Estimates, from a fitted model

Columns: ML-estimated bulk modulus B [GPa]; ML-estimated Debye temperature [kelvins]; ML-estimated thermal conductivity k [W/(cm K)]; ML-estimated volume per atom V₀ [Å³]
Na2RhO3: 92 420 0.039 11.15
In2TeO6: 175 460 0.19 12.03
SbSe: 39.8 191 0.010 27.4
Yb0.75Gd0.25: 17.8 123 0.015 39.5
GeB12: 183 1034 0.27 8.07
In2Os2O7: 216 444 0.058 11.58
Y2HgSe4: 61 186 0.013 27.6
Fe0.13Ni0.87: 187 459 1.2 11.03
NiRuPt: 266 363 0.44 13.32
CsIn3H6Se2O14: 37.5 295 0.019 12.48
Pt2Mo3N: 376 409 0.12 13.36
LuV2: 92 207 0.10 18.45
SrYbSn4N7: 146 434 0.067 13.79
TaZrInOs: 178 288 0.13 18.30
Eu0.95Cr0.05Pd3B0.48: 133 221 0.16 16.27
La0.008Y0.992V0.99P0.01O4: 133 472 0.09 13.34
FeSb3O9 (P63): 180 527 0.10 11.45
Ga5H9: 13.3 263 0.067 13.97
LaMn0.28Ga0.72O3: 164 442 0.030 12.17
Ga2SiO5: 147 603 0.065 11.00
Na6OBr4 (R-3c): 23.5 238 0.011 23.7
K1.89Mn2Cd0.11O7: 24.0 245 0.016 16.00
Mg0.9Mn0.1Cr2O4: 194 629 0.09 10.36
Sr4Ni3NbO12: 140 447 0.018 11.82